Machine-learning estimates, not calculations

At the surrogate HSE06 level, the B–Ta complex (B(Hf)–Ta(Hf)) in monoclinic hafnium oxide shows a pairing energy for B(Hf)⁰ + Ta(Hf)¹⁺ ⇌ (B(Hf)–Ta(Hf))¹⁺ (positive means attraction) of 0.3 eV.